Predictions of a model fitted to DFT for materials that may not exist (not simulated directly):

When interstitial In diffusion in orthorhombic Ga6In9Al10 (Cmmm, #65) (path: the easiest) is calculated with ML-r2SCAN on a learned potential's paths, the migration energy is 0.2 eV.
When Al7Te10 (R32) is calculated with ML-r2SCAN and r2SCAN+rVV10, the ε(0) is 9.
We ran ML-r2SCAN on Ba2CaWN4 (C2/m) (temperature: 300) and found that its isotropic average of the lattice thermal conductivity tensor at 300 K without isotopic disorder (phonon Boltzmann equation, r2SCAN meta-GGA) is 2.0 W/mK.
When trigonal Ag4In2AlLuO8 (P-3m1, #164) is calculated with ML-r2SCAN, the electron band mass is 0.4 m_e.
We ran ML-r2SCAN on hexagonal Mo3B2C2 (P-6m2, #187) and found that its formation enthalpy is -0.3 eV atom⁻¹.
When Pm-3m MgAg(110) on P42/mnm TiO2(110) is calculated with ML-r2SCAN+rVV10 with HSE06 band edges (remark: this method failed a lab check), the barrier height Φ_Bn is 0.4 eV.
We ran ML-r2SCAN with HSE06 band edges on CoAs on O-terminated diamond(001) (remark: this method failed a lab check) and found that its barrier height Φ_Bn is 2.9 eV.
We ran ML-r2SCAN+rVV10 with HSE06 band edges on Pb(001)/PbO(001) and found that its barrier height Φ_Bn is 0.9 eV.